LaAgIn (P-62m); ML-r2SCAN; shear elastic modulus 27.6 GPa
Ca4SnBi4 (P2_12_12_1), (100) slab, from the bulk band edges; ML-HSE06; ionization potential 3.81 eV
Ca2MgMoN4 (Pmn2_1), (110) slab; ML-r2SCAN; surface energy σ 0.90 J/m²
LiCoP (P4/nmm), (001) slab; ML-r2SCAN; work function φ 2.78 eV